Estimates for ideal, clean interfaces

formula & functional & remark & W$_{sep}$ [J/m2] \\
\hline
Li(110) in contact with Y-terminated YB$_{2}$(11−21) & ML-estimated r²SCAN+rVV10 & this method has passed no lab check, and failed one on pairs that react & 1.35 \\
film of Pnma SnS(100) on P-3m1 Er$_{2}$O$_{2}$Se(0001) & ML-estimated r²SCAN+rVV10 & - & 0.43 \\
film of C2/c BiVO$_{4}$(11-1) on P-3m1 Ho$_{2}$O$_{2}$Se(0001) & ML-estimated r²SCAN+rVV10 & - & 0.85 \\
Cmc21 MoP2(010) on P4/mmm CoPt(001) & ML-estimated r²SCAN+rVV10 & - & 3.68 \\